{"compound": "Y8Si9Ni8Ge3Ir8", "space_group": "Pm", "method": "ML-r2SCAN meta-GGA", "A^U": 0.163}
{"compound": "lanthanum tungsten nitride (LaWN3)", "space_group": "Amm2", "method": "ML-r2SCAN meta-GGA", "A^U": 0.94}
{"compound": "Ga2BiSb", "space_group": "P-4m2", "method": "ML-r²SCAN+rVV10", "A^U": 0.52}
{"compound": "Y2ClGe", "space_group": "P2_1/m", "method": "ML-r2SCAN meta-GGA", "A^U": 0.55}
{"compound": "Sr2HfTi6NiO15", "space_group": "P-3m1", "method": "ML-r²SCAN+U", "A^U": 0.63}
{"compound": "La2Ru5Ga9", "space_group": "I4/mmm", "method": "ML-r2SCAN meta-GGA", "A^U": 0.164}
{"compound": "Sc6Be6Al7Ga3Ru11", "space_group": "P2/m", "method": "ML-r2SCAN meta-GGA", "A^U": 0.151}
{"compound": "FeRh2Si4", "space_group": "R3", "method": "ML-r2SCAN meta-GGA", "A^U": 0.091}
{"compound": "Ni2SnTe", "space_group": "P-6m2", "method": "ML-r2SCAN meta-GGA", "A^U": 0.187}
{"compound": "MgAl2TiO6", "space_group": "P2_1/c", "method": "ML-r2SCAN meta-GGA", "A^U": 0.282}
{"compound": "ErTc2Si2", "space_group": "I4/mmm", "method": "ML-r2SCAN meta-GGA", "A^U": 2.15}
{"compound": "Cd3FeCr8O16", "space_group": "Cm", "method": "ML-r²SCAN+U", "A^U": 0.68}
{"compound": "TaV3BiSb3O16", "space_group": "I4_1md", "method": "ML-r2SCAN meta-GGA", "A^U": 0.58}
{"compound": "Ca7PtGe16O40", "space_group": "Pm", "method": "ML-r2SCAN meta-GGA", "A^U": 0.53}
{"compound": "YTiMn4C2N3", "space_group": "R-3m", "method": "ML-r2SCAN meta-GGA", "A^U": 0.172}
{"compound": "HgPd4F12", "space_group": "I4/mmm", "method": "ML-r2SCAN meta-GGA", "A^U": 3.0}
{"compound": "Ca7Ta2In5Si3Ir3", "space_group": "R-3m", "method": "ML-r2SCAN meta-GGA", "A^U": 0.60}
{"compound": "Mg4RhIn3", "space_group": "P4/mmm", "method": "ML-r2SCAN meta-GGA", "A^U": 1.65}
{"compound": "Bi9SbAs2S9", "space_group": "P-1", "method": "ML-r²SCAN+rVV10", "A^U": 2.17}
{"compound": "Pd3Zn5", "space_group": "Cmmm", "method": "ML-r2SCAN meta-GGA", "A^U": 1.89}
{"compound": "Y10Mn3In3Sb2As3", "space_group": "Pmma", "method": "ML-r2SCAN meta-GGA", "A^U": 0.207}
{"compound": "Er9Ta10Sn2Ru3", "space_group": "R-3m", "method": "ML-r2SCAN meta-GGA", "A^U": 0.180}
{"compound": "CaLa2YIr4", "space_group": "P2/m", "method": "ML-r2SCAN meta-GGA", "A^U": 0.46}
{"compound": "Ca3Mn2Sb5S10F5", "space_group": "P-1", "method": "ML-r²SCAN+rVV10", "A^U": 1.14}
{"compound": "Ag5Au6Sn", "space_group": "Immm", "method": "ML-r2SCAN meta-GGA", "A^U": 2.01}
{"compound": "ordered Ba0.5Sr0.5MnO3", "space_group": "P31m", "method": "ML-r²SCAN+U", "A^U": 1.51}
{"compound": "PtSe4", "space_group": "P2_1/c", "method": "ML-r²SCAN+rVV10", "A^U": 3.9}
{"compound": "Sc3Rh2Ge3", "space_group": "Cmcm", "method": "ML-r2SCAN meta-GGA", "A^U": 0.160}
{"compound": "Ba2BTaS6", "space_group": "P2_1/c", "method": "ML-r²SCAN+rVV10", "A^U": 1.88}
{"compound": "BaSrLaNbO6", "space_group": "P-1", "method": "ML-r²SCAN+U", "A^U": 0.40}
{"compound": "Sr2EuTaO6", "space_group": "R-3", "method": "ML-r2SCAN meta-GGA", "A^U": 0.39}
{"compound": "Ba2La3Se6", "space_group": "C2/m", "method": "ML-r²SCAN+rVV10", "A^U": 1.45}